Machine-learning estimates, not calculations

{"compound": "theta-Al2O3", "system": "Ni–Hf complex (Ni_i–Hf_Al)", "method": "estimated HSE06", "remark": "shallow levels aren't counted", "E_c − ε(+/2+) [eV]": 3.71}
{"compound": "ferroelectric orthorhombic HfO2", "system": "Li–F complex (LiHf–FO)", "method": "surrogate HSE06", "remark": "shallow levels aren't counted", "E_c − ε(+/2+) [eV]": 5.61}